ML-r2SCAN+rVV10 with HSE06 band edges gives Ga(010) on In2O3(01−12) (corundum structure) a barrier height Φ_Bn of -0.43 eV.